compound & space group & case & theory & remark & result \\
\hline
Ir$_{4}$Y$_{3}$Ge$_{6}$ & P2$_{1}$/m & (100) surface plane & ML-r²SCAN & - & surface energy 1.3 J/m² \\
a-CaO-Al$_{2}$O$_{3}$ (molar ratio 86.4:13.6) & - & - & ML-r²SCAN & a learned potential made the glass & static dielectric constant 12 \\
Cd$_{5}$Te$_{3}$Se$_{2}$ & I-4m2 & V$_{\mathrm{Se}}$ center & ML-DD-RSH-CAM & further charges may be stable & transition level above valence band (+1/0) 1.1 eV \\
CoAl(110) bonded to anatase-structured TiO$_{2}$(101) & - & - & ML-r2SCAN+rVV10 & this method failed a lab check & work of separation 1.1 J/m² \\